junction between ZnSe and Zn0.75Cd0.25Se0.9375Te0.0625 (substrate: ZnSe(001))
functional: ML-HSE06+SOC
remark: this method failed a lab check
hole barrier from ZnSe into Zn0.75Cd0.25Se0.9375Te0.0625: -0.23 eV

Ti-terminated Mn5Si3-type Ti5Si3(10−11)–Pt(001) interface
functional: ML-r²SCAN+rVV10
remark: this method failed a lab check
W_sep: 5.53 J m-2

Na4Y3US8 (space group P-1)
functional: ML-r²SCAN+rVV10
shear modulus μ: 33.2 GPa

amorphous 33SiO2-29ZnO-19SnO2-19WO3 (mol%)
functional: ML-r²SCAN+rVV10
remark: a learned potential made the glass
Young's modulus (Y): 68 GPa